# Surrogate-model predictions (not simulated directly)

| crystal | symmetry | system | method | remark | result |
|---|---|---|---|---|---|
| orthorhombic CdCsDyS$_3$ | Cmcm | - | ML-r²SCAN+rVV10 shifted to the HSE06 gap | - | n$_c$(589 nm) 2.33 |
| triclinic As$_4$O$_7$Se | P$\bar{1}$ | - | ML-r²SCAN+rVV10 | - | splitting of the top two valence bands 0.140 eV |
| monoclinic Fe$_2$O$_6$W | P2/c | - | ML-r²SCAN, of the electrons alone, at long wavelengths | - | refractive index n 2.62 |
| BaZn(BO3)F | P-6 | S on F's site, in the growth that favours it most | ML-r²SCAN with HSE06 band edges | further charges may be stable | formation energy E$_f$ of the defect with charge -1 for a Fermi level at the top of the valence band 4.41 eV |